# Approximate values from a learned model for possibly hypothetical materials

Calculations on TiCrPdO6 (P42nm) with ML-HSE06 yield an estimated least direct gap of 1.71 eV.
With ML-r2SCAN, we obtain for PbAu3La2 (Fmmm) a reflectance (450 nm) of 42.4 %.